SrLaHf4 in F-43m, No. 216 by ML-r2SCAN → reflectance at 650 nm 59.1 %
SrCu2Zn in R3m, No. 160 by ML-r2SCAN → reflectance at 650 nm 71.6 %
CaAg2SbSe4 in I-4m2 by ML-r2SCAN → reflectance at 650 nm 33.1 %
Ba2AlIn2 in P63mc, No. 186 by ML-r2SCAN → reflectance at 650 nm 52.2 %